Properties predicted by machine learning for materials that may not exist

[ML-r²SCAN] tetragonal Al4V2Zn(101) surface [I4/mmm]: H adsorption energy (r2SCAN) = -0.58 eV
[ML-HSE06 + spin-orbit coupling] In0.5Al0.25Ga0.25P/In0.375Al0.625P heterostructure, (110) orientation, at the in-plane lattice constant of Ge (remark: this method failed a lab check): VBO (In0.5Al0.25Ga0.25P relative to In0.375Al0.625P) = 0.19 eV
[ML-r2SCAN+rVV10 with HSE06 band edges] orthorhombic Ag3Sn(100) on a cubic Ca3SnO(100) substrate (remark: this method failed a lab check): n-type Schottky barrier height = 0.80 eV
[ML-r²SCAN] monoclinic TiAcO3Cl [C2/m], temperature: 300 K: κ_lat without phonon-isotope scattering = 2.49 W/m·K
[ML-HSE06 + spin-orbit coupling] In0.875Ga0.125As/Zn0.9375Mg0.0625Se heterostructure, (110) orientation, at the in-plane lattice constant of GaAs (remark: this method failed a lab check): CBO (Zn0.9375Mg0.0625Se relative to In0.875Ga0.125As) = 0.64 eV
[ML-r2SCAN+U] tetragonal MgAc2O4 [I4/mmm] (remark: without LO-TO splitting): top zone-centre optical mode = 613 cm⁻¹
[ML-r2SCAN+rVV10 with HSE06 band edges] 1L-ZrS3 on a Pt(100) electrode (remark: this method failed a lab check): n-type Schottky barrier height = 0.35 eV
[ML-r2SCAN+rVV10] triclinic Sr8Rb2K8Cs14I5Cl35 [P-1]: electron band mass = 0.46 mₑ